Calculated results with some random noise added

Q: What does approximate HSE06 give for a N substitutional on O paired with a Ti substitutional on Hf (NO–TiHf) in zircon-type HfSiO4?
A: The transition level above valence band (-1/-2) is 4.71 eV.

Task: estimate the approximate HSE06 result for an Al substitutional on Si paired with a Cl substitutional on C (AlSi–ClC) in 4H-SiC in P6_3mc.
Answer: transition level above valence band (+2/+1) 2.29 eV

Task: estimate the approximate HSE06 result for C on B's site next to C on B's site in BN in F-43m (remark: some electrons of C_B–C_B(-4) may be the host's own; C_B–C_B(-4) may not be converged).
Answer: transition level above valence band (0/-4) 5.6 eV

Task: estimate the approximate HSE06 result for a B substitutional paired with Ni in an interstitial position (B_Si–Ni_i) in Si.
Answer: transition level above valence band (0/-1) 0.72 eV

Q: What does approximate HSE06 give for an Y substitutional on Al paired with a Zr substitutional on Al (YAl–ZrAl) in α-Al2O3 (remark: some electrons of Y_Al–Zr_Al(-2) may be the host's own)?
A: The transition level above valence band (-1/-2) is 7.43 eV.